Q: What does ML-r²SCAN+rVV10 give for rhombohedral YOF(0001) on a cubic Cs2SnCl6(111) substrate (remark: this method failed a lab check)?
A: The interface separation energy is 0.27 J/m².

Q: What does ML-r²SCAN+rVV10 give for hexagonal V2GaC(0001) on a cubic Sc3InN(100) substrate (remark: this method failed a lab check)?
A: The interface separation energy is 3.39 J/m².

Task: estimate the ML-r²SCAN+rVV10 result for tetragonal TaRu(110) on an orthorhombic Cu3PSe4(010) substrate (remark: this method failed a lab check).
Answer: interface separation energy 2.87 J/m²

Q: What does ML-r²SCAN+rVV10 give for Fm-3m TaN(100) on Pm-3m RuAl(100) (remark: this method failed a lab check)?
A: The interface separation energy is 5.56 J/m².

Q: What does ML-r²SCAN+rVV10 give for P63/mmc Ti2AlC(0001) on C2/m Ga2O3(100) (remark: this method failed a lab check)?
A: The interface separation energy is 3.02 J/m².

Task: estimate the ML-r²SCAN+rVV10 result for Fd-3m MgCu2(110) on P-3m1 Ge2Sb2Te5(0001) (remark: this method failed a lab check).
Answer: interface separation energy 1.23 J/m²

Q: What does ML-r²SCAN+rVV10 give for Fm-3m TbAs(100) on R-3m RbLuS2(0001) (remark: this method failed a lab check)?
A: The interface separation energy is 0.26 J/m².

Task: estimate the ML-r²SCAN+rVV10 result for orthorhombic SrHfO3(101) on a cubic BaSnO3(100) substrate (remark: this method failed a lab check).
Answer: interface separation energy 3.08 J/m²

Q: What does ML-r²SCAN+rVV10 give for rhombohedral NaInSe2(10-14) on a tetragonal AgYTe2(100) substrate, lattice match 2 (remark: this method failed a lab check)?
A: The interface separation energy is 0.26 J/m².

Q: What does ML-r²SCAN+rVV10 give for trigonal CaZn2P2(0001) on a cubic SrZrO3(100) substrate (remark: this method failed a lab check)?
A: The interface separation energy is 1.14 J/m².

Q: What does ML-r²SCAN+rVV10 give for tetragonal In(101) on a cubic PtIn2(110) substrate (remark: this method failed a lab check)?
A: The interface separation energy is 1.45 J/m².

Task: estimate the ML-r²SCAN+rVV10 result for cubic PrMg2(100) on a cubic KH(100) substrate (remark: this method failed a lab check).
Answer: interface separation energy 0.54 J/m²